{"formula": "MnC4N6", "sg": "P42/mnm", "case": "(103) surface", "xc": "ML-r²SCAN", "ionization energy [eV]": 6.01}
{"formula": "Zn2SiO4", "sg": "Imma", "case": "(110) surface", "xc": "ML-r²SCAN", "ionization energy [eV]": 6.26}